Estimated by a model fitted to DFT

Q: What does estimated r2SCAN give for interstitial Cr atoms, q = 0 in ZrO2 (P21/c) (monoclinic)?
A: The migration barrier is 2.44 eV.

Q: What does ML-predicted r2SCAN give for C migration by the interstitial mechanism in GaAs (F-43m) (zinc-blende, charge -1)?
A: The long-range migration barrier is 0.89 eV.

Q: What does estimated HSE06 give for Fe on the Al site paired with a Al vacancy in the -1 charge state in θ-Al2O3?
A: The kinetic barrier to long-range diffusion is 3.04 eV.

Q: What does ML-predicted HSE06 give for Pd interstitial with charge +1 in bulk 2H-WSe2?
A: The kinetic barrier to long-range diffusion is 0.76 eV.

Task: estimate the ML-estimated r2SCAN result for the +4 state of Mo_int in GaN (wurtzite).
Answer: migration barrier 1.66 eV

Task: estimate the estimated HSE06 result for C migration by the vacancy mechanism in BeO (P63mc) (wurtzite, on O's site, paired with a vacancy of O, charge 0).
Answer: activation energy for migration 3.29 eV

Q: What does ML-predicted r2SCAN give for Ca migration by the interstitial mechanism in BAs (F-43m) (zinc-blende, charge +2)?
A: The activation energy for migration is 1.87 eV.